Formula  Functional  Remark  Predicted Tauc gap [eV]
Zr₀.₆₅Sr₀.₂₂B₀.₁₃O₁.₅₉N₀.₀₈ glass  ML-r2SCAN with HSE06's shift  a learned potential made the glass; this method failed a lab check  4.53